Estimates for ideal, clean interfaces

At the surrogate r²SCAN+rVV10 level, YNiSb (110) (F-43m) covered by TaGe₂ (0001) (P6₂22) (remark: this method failed a lab check: work of separation) shows an ideal work of separation of 2.45 J/m².

At the surrogate r²SCAN+rVV10 level, Y₂C (10-14) (R-3m) covered by WC (10-10) (P-6m2) shows an ideal work of separation of 3.19 J/m².